Estimates, from a fitted model

Columns: ML-estimated m_e* [free electron masses]; ML-estimated bulk modulus K [GPa]; ML-estimated formation enthalpy [eV/atom]; ML-estimated band gap [electron-volts]; ML-estimated highest phonon frequency [cm-1]
CsLi3ICl3: 0.440 19 -2.0 6.69 320
Nb0.5As2O0.5: 0.445 100 -0.71 0.62 486
Os0.95Sb0.05Br3: 3.56 16 -0.37 0.95 277
ScCr2NaO8: 1.65 63 -2.2 2.45 954
Hg0.8Ge0.2Se: 0.089 42 -0.23 0.90 243
Zn0.96Be0.04S: 0.218 79 -1.1 3.73 423
Li3Cd9Sb3As4: 0.056 48 -0.32 0.24 250
Zn2CoLuO5: 1.58 160 -2.2 2.18 691